Machine-learning estimates, not calculations

Crystal, Theory, Remark, Separation work [J/m^2]
Cmcm Al2TiO5(010) on R3m CsGeI3(11-20), ML-predicted r2SCAN+rVV10, -, 0.46
orthorhombic TiSi(210)/3C-Ag(111) interface, ML-predicted r2SCAN+rVV10, -, 2.01
hexagonal Hf2S(10-10)/orthorhombic FeAl6(001) interface, ML-predicted r2SCAN+rVV10, -, 2.25
cubic Mg2Ge(110)/rhombohedral KErTe2(10-14) interface, ML-predicted r2SCAN+rVV10, -, 0.86
monoclinic Gd3BiO3(20-1)/β-BaCu4S3(010) interface, ML-predicted r2SCAN+rVV10, -, 1.42
trigonal IrGe4(0001)/4H SiC(0001)B interface, ML-predicted r2SCAN+rVV10, this method failed a lab check: work of separation, 3.44
tetragonal TiAl3(001)/B1 LaBi(100) interface, ML-predicted r2SCAN+rVV10, -, 1.56
Pnnm FeAs2(101) on F-43m ZrCoBi(100), ML-predicted r2SCAN+rVV10, -, 2.75